compound, space group, case, functional, VBM depth below vacuum [eV]
MgNbVO6, P4_2nm, (110)-oriented surface, ML-r2SCAN, 7.45